Surrogate-model predictions

ML-predicted r2SCAN meta-GGA predicts that Zr hopping between interstitial positions in 4H-silicon carbide in No. 186 (q = +2) has a migration barrier of 2.41 eV.
surrogate HSE06 hybrid DFT gives Be migration by the interstitial mechanism in BN in F-43m (zinc-blende, charge +2) a migration barrier of 1.23 eV.
ML-estimated HSE06 hybrid DFT predicts that a nearest-neighbor Cl_i–Sn_Al pair in wurtzite aluminum nitride in No. 186 has a binding energy (positive if they attract) (between neutral defects) of 2.35 eV.
surrogate HSE06 hybrid DFT predicts that Te hopping between interstitial positions in β-gallium oxide in No. 12 (q = -2) has a migration barrier of 1.02 eV.